At the ML-r²SCAN with HSE06 band edges level, Ni4B3 on 4H-SiC(000-1) (remark: this method failed a lab check) shows an Ec − EF at the interface of 1.14 eV.

According to ML-r²SCAN with HSE06 band edges, the NiBi2/GaN(0001) contact (remark: this method failed a lab check) has an Ec − EF at the interface of 0.65 eV.

According to ML-r²SCAN with HSE06 band edges, ZrNi3 on InGaP2(110) (remark: this method failed a lab check) has an Ec − EF at the interface of 0.75 eV.

According to ML-r²SCAN with HSE06 band edges, the Nb5Si3/Ge(110) contact (remark: this method failed a lab check) has an Ec − EF at the interface of 0.51 eV.

According to ML-r²SCAN with HSE06 band edges, the ScGa3/GaAs(110) contact (remark: this method failed a lab check) has an Ec − EF at the interface of 0.51 eV.

According to ML-r²SCAN with HSE06 band edges, the YNi/ZnS(110) contact (remark: this method failed a lab check) has an Ec − EF at the interface of 0.92 eV.

At the ML-r²SCAN with HSE06 band edges level, ScAg on 6H-SiC(000-1) (remark: this method failed a lab check) shows an Ec − EF at the interface of 1.14 eV.

At the ML-r²SCAN with HSE06 band edges level, the MgY/H-terminated diamond(111) contact (remark: this method failed a lab check) shows an Ec − EF at the interface of 4.20 eV.